Estimated by a model fitted to DFT

- monoclinic TaSe$_{3}$(001)/rhombohedral PdCoO$_{2}$(01$\bar{1}$2) stack: ML-r²SCAN+rVV10 interface separation energy 0.66 J/m^2
- Fm-3m Au(100) on Pnma SrCO3(001): ML-r²SCAN+rVV10 (remark: this method failed a lab check: work of separation) interface separation energy 0.51 J/m^2
- cubic ZrO$_{2}$(110)/InSe(0001) [P$\bar{6}$m2] stack: ML-r²SCAN+rVV10 interface separation energy 0.47 J/m^2
- Pm-3m CoAl(110) on Pnma Cr3C(010): ML-r²SCAN+rVV10 interface separation energy 4.92 J/m^2
- Fd-3m SrPd2(100) on I4/m Zr5Te4(100): ML-r²SCAN+rVV10 interface separation energy 1.19 J/m^2
- CuAu(101) on W2C(101) (ζ-Fe2N structure): ML-r²SCAN+rVV10 (remark: this method has passed no lab check, and failed one on pairs that react) work of interfacial separation per unit area 3.16 J/m^2
- fcc Ni(100)/trigonal Ge$_{2}$As$_{2}$Te$_{5}$(0001) stack: ML-r²SCAN+rVV10 (remark: this method failed a lab check: work of separation) interface separation energy 1.9 J/m^2
- Ti(0001) on Si-ended Mo3Si(110) (A15 structure): ML-r²SCAN+rVV10 (remark: this method has passed no lab check, and failed one on pairs that react) work of interfacial separation per unit area 4.66 J/m^2
- TiSi$_{2}$(010) [Fddd]/cubic GaSb(110) stack: ML-r²SCAN+rVV10 (remark: this method failed a lab check: work of separation) interface separation energy 1.37 J/m^2
- orthorhombic YGe$_{3}$(010)/cubic SrSe(100) stack: ML-r²SCAN+rVV10 (remark: this method failed a lab check: work of separation) interface separation energy 0.68 J/m^2
- Pd(111)/rock salt-type ZrC(110): ML-r²SCAN+rVV10 (remark: this method has passed no lab check, and failed one on pairs that react) work of interfacial separation per unit area 4.5 J/m^2
- tetragonal Ta$_{2}$B(101)/rhombohedral Sb(0001) stack: ML-r²SCAN+rVV10 interface separation energy 2.56 J/m^2
- monoclinic HfO$_{2}$(10$\bar{1}$)/trigonal MgBr$_{2}$(0001) stack: ML-r²SCAN+rVV10 interface separation energy 0.29 J/m^2
- cubic LuPd(110)/α-V$_{3}$S(101) stack: ML-r²SCAN+rVV10 interface separation energy 2.74 J/m^2
- hexagonal Zr$_{3}$Al$_{3}$C$_{5}$(0001)/cubic GaAs(110) stack: ML-r²SCAN+rVV10 (remark: this method failed a lab check: work of separation) interface separation energy 1.71 J/m^2
- orthorhombic Mo$_{2}$C(111)/tetragonal Zr$_{5}$Te$_{4}$(110) stack: ML-r²SCAN+rVV10 interface separation energy 2.26 J/m^2
- Pt(001)/Ti-terminated 312 MAX-type Ti$_{3}$SiC$_{2}$(0001): ML-r²SCAN+rVV10 (remark: this method has passed no lab check, and failed one on pairs that react) work of interfacial separation per unit area 6.78 J/m^2
- Rh(001) on TiSi2(111) (C54 structure): ML-r²SCAN+rVV10 (remark: this method has passed no lab check, and failed one on pairs that react) work of interfacial separation per unit area 5.27 J/m^2
- tetragonal V$_{3}$B$_{2}$(110)/hexagonal SrIn$_{2}$P$_{2}$(10$\bar{1}$0) stack: ML-r²SCAN+rVV10 (remark: this method failed a lab check: work of separation) interface separation energy 2.19 J/m^2
- tetragonal TaP(001)/trigonal HfSe$_{2}$(0001) stack: ML-r²SCAN+rVV10 (remark: this method failed a lab check: work of separation) interface separation energy 2.02 J/m^2
- rhombohedral NaLuS$_{2}$(0001)/cubic AlP(111)A stack: ML-r²SCAN+rVV10 interface separation energy 0.52 J/m^2
- cubic Nb$_{3}$Ge(111)/B$_{27}$-TiB(101) stack: ML-r²SCAN+rVV10 interface separation energy 4.68 J/m^2
- hexagonal Ti(10$\bar{1}$1)/AlB2-type YSi$_{2}$(11$\bar{2}$0) stack: ML-r²SCAN+rVV10 interface separation energy 3.1 J/m^2
- cubic ZrB$_{12}$(110)/C15 HfMo$_{2}$(110) stack: ML-r²SCAN+rVV10 interface separation energy 6.11 J/m^2